Estimates, from a fitted model

For each compound: ML-estimated melting temperature T_m [kelvin]; ML-estimated incompressibility [GPa]; ML-estimated volume per atom [Å³]
Ce₂Ho₃Sb₃P₂ | 2000 75 28
Sb₂₆Cl₈Rb₉ | 720 17.9 36
GeO | 1000 39.6 15.0
KAu (Pm3̄m, #221) | 890 20.8 30
ZnIn2Se3.54Te0.46 | 1300 37.5 28
Ag₂CaO₂ | 1500 90 15.1
Y₂Pb | 2000 59 29